1. ZnAl2Se4 [P-42m, no. 111]: ML-r2SCAN meta-GGA electronic permittivity by r2SCAN 5.68
2. InGaAs2 [I-42d], (001) surface, from the bulk band edges: ML-r2SCAN+rVV10 ionization energy 4.90 eV
3. SiO [P1, no. 1]: ML-HSE06 hybrid DFT predicted band gap 1.25 eV
4. WSe2 (0001) on a CaF2 (110) substrate: ML-r2SCAN+rVV10 with HSE06 band edges valence offset (film less substrate) 3.86 eV
5. Ca9Mn3PbI9Br2 [P21/m, no. 11]: an ML model of an optimally tuned hybrid with spin-orbit coupling predicted band gap 1.93 eV
6. K3DyAs2S8 [C2/c], interstitial Cu: an ML model of the study of a defect (r2SCAN+rVV10, against HSE06's band edges) (remark: further charges may be stable) defect's formation energy in mid-gap, under the growth that favours it 0.96 eV
7. Au (001)–rhombohedral perovskite-type LaAlO3 (11−20) interface: ML-r2SCAN+rVV10 with HSE06 band edges electron barrier 2.04 eV
8. pyrochlore Yb2Ti2O7, neutral titanium vacancy, titanium-rich environment: ML-r2SCAN+U defect formation energy 12.93 eV
9. Pd (100) contact to 1L-GeS: ML-r2SCAN+rVV10 with HSE06 band edges (remark: this method failed a lab check) electron barrier 0.99 eV
10. MgNb2O4 [Cc, no. 9]: ML-r2SCAN meta-GGA hole mass 1.01 m_e
11. amorphous Si49La43Mg8 oxide: ML-r2SCAN meta-GGA (remark: a learned potential made the glass) formation energy -3.32 eV/atom
12. Cs2Mn2FeBr9 [I4mm, no. 107]: ML-r2SCAN+U+rVV10 mean electron mass 8.2 m_e